Machine-learning estimates for real and hypothetical materials:

formula & symmetry & system & method & remark & result \\
\hline
amorphous SiO2/HfO2 with an oxide layer of 75% Ag and 25% Ga & - & - & ML-r2SCAN & a learned potential made the glass; this method failed a lab check; the HfO2 is largely crystalline & ΔV$_{th}$ -0.80 V \\
Co dissolved in Ru at 600 K & - & - & ML-r2SCAN & - & free energy of grain boundary segregation -0.3 eV \\
amorphous Si41La31Ta28 oxide & - & - & ML-HSE06 & a learned potential made the glass & predicted band gap E$_{g}$ including band-tail states 5.3 eV \\
Y$_{4}$Hf$_{2}$Cu$_{2}$Ge$_{3}$Pb & Cmcm, no. 63 & - & ML-r2SCAN, quasi-harmonic to first order & - & α$_{V}$/3 at 300 K (r2SCAN) 11 ppm/K \\
BaZn$_{3}$Al$_{2}$ & Cmmm, no. 65 & - & ML-r2SCAN & - & predicted VBM–CBM gap 0.0 eV \\
Pt(001) on TaN-ended Ta2N(−12−11) (ε-Fe2N structure) & - & - & ML-r2SCAN+rVV10 & this method failed a lab check & interfacial cleavage energy 5.2 J/m² \\
amorphous Ga31Si10Ge59 & - & - & ML-r2SCAN+D3 & a learned potential made the glass & per-atom formation energy -0.3 eV atom⁻¹ \\
KBiTiVO$_{6}$ & Pma2, no. 28 & O vacancy defect (Va$_\text{O}$), growth conditions giving the lowest defect formation energy & ML-r2SCAN with HSE06 band edges & further charges may be stable & midgap formation energy 1.1 eV \\
Al$_{0.43}$Si$_{0.34}$Sc$_{0.23}$O$_{1.11}$N$_{0.37}$ glass & - & - & ML-r2SCAN & a learned potential made the glass & per-atom formation energy -2.7 eV atom⁻¹ \\
Zr$_{2}$Sb$_{2}$O$_{7}$ & Fd$\bar{3}$m, no. 227 & - & ML-r2SCAN & - & effective mass of holes 2.1 m_0 \\
Y$_{5}$Nb$_{7}$Si$_{7}$Ru$_{4}$ & P4$_{2}$/nnm, no. 134 & - & ML-r2SCAN & - & Drude plasma frequency 2.1 eV \\
Fe$_{75}$Co$_{13}$B$_{12}$ glass (at.%) & - & - & ML-r2SCAN & a learned potential made the glass & mass density 7.6 g/cm3 \\
RbZn$_{4}$(PO$_{4}$)$_{3}$ & Pccn, no. 56 & - & ML-r2SCAN & - & formation energy per atom -2.2 eV atom⁻¹ \\
Y$_{7}$GaO$_{12}$ & C2/c, no. 15 & - & ML-r2SCAN & without LO-TO splitting & highest phonon wavenumber at q = 0 (without LO–TO splitting) 638 cm⁻¹ \\
AlP/In0.0625Al0.9375As0.875Sb0.125 on GaAs(001) & - & - & ML-HSE06+SOC & this method failed a lab check & valence band offset ΔE$_{v}$ (positive if lower in In$_{0.0625}$Al$_{0.9375}$As$_{0.875}$Sb$_{0.125}$) -0.7 eV \\
Er2Mo3O10(SO3)2·H2O & P21/m & - & ML-r2SCAN & - & average electron effective mass 5 m_0 \\
Ti$_{2}$Pd$_{3}$ contact on silicon (001), with B segregated at the interface & - & - & ML-r2SCAN with HSE06 band edges & this method failed a lab check & n-type SBH 0.5 eV \\
ordered ScMnIn$_{0.5}$Al$_{1.5}$ & Cm, no. 8 & - & ML-r2SCAN & - & K$_{0}$ 81 GPa \\
Tl6NiS4 & P63mc & (11-20) surface, from the bulk band edges & ML-r2SCAN+rVV10 & - & ionisation energy 4.2 eV \\
Ba$_{3}$La electrode on a-HfO$_{2}$ & - & - & ML-r2SCAN & a learned potential made the glass & unrelaxed interfacial separation energy per unit area 2.6 J/m² \\
Sr$_{6}$SnSi$_{2}$ & Immm, no. 71 & - & ML-r2SCAN & - & K$_{0}$ 29 GPa \\
Er$_{2}$MgS$_{4}$ & P$\bar{1}$, no. 2 & (01$\bar{1}$) surface plane & ML-r2SCAN+rVV10 & - & surface energy 0.7 J/m² \\
Sn$_{5}$Ge & P4mm, no. 99 & - & ML-r2SCAN & - & predicted VBM–CBM gap 0.0 eV \\
Cs$_{3}$AuO$_{2}$ & P2$_{1}$/c, no. 14 & (001) surface plane, from the bulk band edges & ML-r2SCAN & - & ionisation energy 2.0 eV \\
K$_{0.5}$Ag$_{0.5}$Nb$_{0.5}$Sb$_{0.5}$O$_{3}$/KTa$_{0.75}$Nb$_{0.25}$O$_{3}$ heterojunction, coherently strained to (001)-oriented KNbO$_{3}$ & - & - & an ML model of a dielectric-dependent hybrid+SOC & this method failed a lab check & conduction band offset ΔE$_{c}$ (positive if lower in K$_{0.5}$Ag$_{0.5}$Nb$_{0.5}$Sb$_{0.5}$O$_{3}$) -0.7 eV \\
β-Sc0.25In1.75O3/β-Al0.75In0.25GaO3 on β-Al0.25Ga1.75O3(010) & - & - & an ML model of a dielectric-dependent hybrid+SOC & this method failed a lab check & valence band offset ΔE$_{v}$ (positive if lower in β-Al$_{0.75}$In$_{0.25}$GaO$_{3}$) 0.2 eV \\
TlBeCrF$_{6}$ & Ima2, no. 46 & - & ML-r2SCAN+U & - & average electron effective mass 4 m_0 \\
WPt$_{4}$Pd$_{3}$ & I4/mmm, no. 139 & - & ML-r2SCAN & - & predicted VBM–CBM gap 0.0 eV \\
NiGa on c-BN(001) & - & - & ML-r2SCAN with HSE06 band edges & this method failed a lab check & n-type SBH 3.2 eV \\
Ag(111) on BaF2(110) (fluorite structure) & - & - & ML-r2SCAN+rVV10 with HSE06 band edges & - & n-type SBH 4.2 eV \\
(Al$_{2}$O$_{3}$)$_{0.449}$(ZrO$_{2}$)$_{0.551}$ glass & - & - & ML-r2SCAN with HSE06's shift & a learned potential made the glass; this method failed a lab check & predicted optical band gap E$_{g}$ from the Tauc plot 5.5 eV \\
ZnGa$_{3}$Fe$_{9}$Ru$_{3}$ & P6$_{3}$/mmc, no. 194 & (20$\bar{2}$1) surface plane & ML-r2SCAN & - & work function 4.5 eV \\